Estimates from a network trained on simulations for known or invented materials.

Compound; Symmetry; System; Functional; Remark; Result
C14H21NO4; P-1; H–C antisite pair, charge: 0; ML-DFT-r2SCAN; -; total energy change on exchanging the positions of two nearby atoms 0.6 eV
Ac3MnSi5 (010) surface; Fdd2; -; ML-DFT-r2SCAN; -; work function 3.1 eV
interface of KSbO3 with KNbO3 on a (001) AgSbO3 substrate; -; -; an ML model of a dielectric-dependent hybrid with spin–orbit coupling; this method failed a lab check; valence band step from the second layer to the first layer -0.4 eV
Os (0001)/AlPO4 (10−12) interface; -; -; ML-r2SCAN+rVV10 with HSE06 band edges; -; φBn 3.1 eV
a-Ge0.13Sb0.21Se0.66; -; -; ML-r2SCAN+D3; a learned potential made the glass; formation energy -0.2 eV atom⁻¹
amorphous silicon scandium calcium oxynitride (Sc/(Si+Sc+Ca) = 0.2, Ca/(Si+Sc+Ca) = 0.06, N/(N+O) = 0.39); -; -; an ML model of a learned potential; -; mass density (ρ) 2.9 g cm⁻³
film of Cd3Zr on amorphous Al2O3; -; -; ML-DFT-r2SCAN; a learned potential made the glass; unrelaxed W_sep 0.9 J m⁻²
PdNb2S7; Pnma; -; ML-r2SCAN+rVV10; -; predicted band-gap energy 0.0 eV
FeMnWO6; P4_2nm; -; ML-r2SCAN+U; -; conduction-band effective mass 3 m_0
amorphous La0.5Si0.5O1.5N0.17 on 4H-SiC; -; -; ML-r2SCAN with hybrid band edges; "a learned potential made the glass; this method failed a lab check"; ΔEc (barrier for electrons) 1.6 eV
Rb3Ag2HI2Cl4; P2_1/c; -; ML-DFT-HSE06; -; predicted band-gap energy 3.6 eV
Na3LiZr2O6; R-3m; -; ML-DFT-r2SCAN; -; hole effective mass mp* 2.6 m_0
SrAlF5; P2_1/c; -; ML-DFT-r2SCAN; without LO-TO splitting; maximum zone-center phonon frequency (no LO-TO splitting) 705 cm-1
Ba2YCu3O6; P21/m; (10-1) surface; ML-r2SCAN+U; -; E_vac − E_VBM 3.8 eV
Au2MgSnSe3O; Cm; interstitial H, Δμ at the growth limit of lowest defect ΔHf; ML-r2SCAN with HSE06 band edges; further charges may be stable; ΔHf (EF = E_VBM + Eg/2) 1.0 eV
Nb; P6/mmm; calcium dissolved at low concentration; ML-DFT-r2SCAN; -; enthalpy of solution from the pure element 2.1 eV